Machine-learning estimates, not calculations

- ZrPtGe(001) [Pnma] on NdSb(100) [Fm-3m]: surrogate r²SCAN+rVV10 work of interfacial separation 1.92 J m⁻²
- Fd-3m HfMo2(110) on P-6m2 TaN(11-20): surrogate r²SCAN+rVV10 work of interfacial separation 4.64 J m⁻²
- CeO2(111) with a TiN(001) overlayer: surrogate r²SCAN+rVV10 (remark: this method failed a lab check: a work of adhesion's change between two substrates) work of separation (WoS) 1.61 J m⁻²
- LaCu2(10-10) [P6/mmm] on GaAs(110) [F-43m]: surrogate r²SCAN+rVV10 (remark: this method failed a lab check: work of separation) work of interfacial separation 1.9 J m⁻²
- CoSi2(110) [Fm-3m] on CuAl(10-1) [C2/m]: surrogate r²SCAN+rVV10 work of interfacial separation 2.59 J m⁻²
- Pm-3m LuMg(100) on P6/mmm NbB2(0001): surrogate r²SCAN+rVV10 work of interfacial separation 4.69 J m⁻²
- Ti2AlC(0001) [P63/mmc] on ZrGe2(010) [Cmcm]: surrogate r²SCAN+rVV10 work of interfacial separation 4.92 J m⁻²
- YB2(10-11) [P6/mmm] on In6WO12(0001) [R-3]: surrogate r²SCAN+rVV10 (remark: this method failed a lab check: work of separation) work of interfacial separation 2.49 J m⁻²
- WSi2(110) [I4/mmm] on NbC(100) [Fm-3m]: surrogate r²SCAN+rVV10 work of interfacial separation 2.5 J m⁻²
- CrB4(100) [Pnnm] on Cu(100) [Fm-3m]: surrogate r²SCAN+rVV10 work of interfacial separation 3.62 J m⁻²
- ZrGe(001) [Pnma] on NdNbO4(22-1) [C2/c]: surrogate r²SCAN+rVV10 (remark: this method failed a lab check: work of separation) work of interfacial separation 1.49 J m⁻²
- Mo-terminated Mo3Si(110) with a Nb(110) overlayer: surrogate r²SCAN+rVV10 (remark: this method has passed no lab check, and failed one on pairs that react) work of separation (WoS) 4.67 J m⁻²
- F-43m NdPdBi(100) on P42/mnm MgSb2O6(100): surrogate r²SCAN+rVV10 work of interfacial separation 2.2 J m⁻²
- Ti5Si3(10-10) [P63/mcm] on Sr2ZnN2(001) [I4/mmm]: surrogate r²SCAN+rVV10 (remark: this method failed a lab check: work of separation) work of interfacial separation 2.1 J m⁻²
- Na(110) [Im-3m] on PbCl2(001) [Pnma]: surrogate r²SCAN+rVV10 (remark: this method failed a lab check: work of separation) work of interfacial separation 0.56 J m⁻²
- Pnma La2TiO5(100) on I41/a SrZnF4(001): surrogate r²SCAN+rVV10 work of interfacial separation 1.4 J m⁻²
- P4/nmm InBi(001) on P4/nmm TmOI(001): surrogate r²SCAN+rVV10 (remark: this method failed a lab check: work of separation) work of interfacial separation 0.21 J m⁻²
- P42/mnm MoO2(100) on P42/mnm FeF2(101): surrogate r²SCAN+rVV10 (remark: this method failed a lab check: work of separation) work of interfacial separation 1.66 J m⁻²
- NiSi2(111) [Fm-3m] on Hf2S(0001) [P63/mmc]: surrogate r²SCAN+rVV10 work of interfacial separation 3.73 J m⁻²
- NdSb(100) [Fm-3m] on WSi2(001) [I4/mmm]: surrogate r²SCAN+rVV10 work of interfacial separation 1.96 J m⁻²
- GeO2(10-11) [P3121] on GaSb(110) [F-43m]: surrogate r²SCAN+rVV10 work of interfacial separation 0.94 J m⁻²
- Ag(110) [Fm-3m] on CdS(100) [F-43m]: surrogate r²SCAN+rVV10 (remark: this method failed a lab check: work of separation) work of interfacial separation 1.1 J m⁻²
- VIr3(100) [Pm-3m] on CaGeN2(001) [I-42d]: surrogate r²SCAN+rVV10 (remark: this method failed a lab check: work of separation) work of interfacial separation 3.8 J m⁻²
- Ir2Si(001) [Pnma] on NdOBr(001) [P4/nmm]: surrogate r²SCAN+rVV10 (remark: this method failed a lab check: work of separation) work of interfacial separation 0.43 J m⁻²